InGaP2(110) with a Mo3Ga overlayer by ML-r²SCAN → interface energy per unit area 1.21 J m⁻²
MgTe–CdxMg1−xTe (x = 0.125) heterointerface, coherently strained to (001)-oriented CdTe by ML-HSE06 + SOC (remark: this method failed a lab check) → valence band discontinuity ΔE_v (positive if higher in MgTe) -0.10 eV
Pd2AuTe6 [C2/m] by ML-HSE06 → predicted VBM–CBM gap 0.00 eV
CaHfCu3SeBr3 [P21], (20-1) surface, from the bulk band edges by ML-HSE06 → valence band maximum below the vacuum level 4.82 eV
PtPd8As2 [C2/m], (010) slab by ML-RPBE → adsorption energy of atomic nitrogen at the GGA-RPBE level 0.93 eV
V24Sr11RaO72 [Pm] by ML-r²SCAN → static dielectric constant κ 11.4
Cu6In2Y29La4 [P4/mmm], (111) slab by ML-r²SCAN → work function Φ 3.12 eV
NaNbO3–Ba0.5Sr0.5Hf0.75Ti0.25O3 heterointerface, coherently strained to (001)-oriented SrHf0.5Sn0.5O3 by an ML model of a dielectric-dependent hybrid + SOC (remark: this method failed a lab check) → valence band discontinuity ΔE_v (positive if higher in NaNbO3) 0.44 eV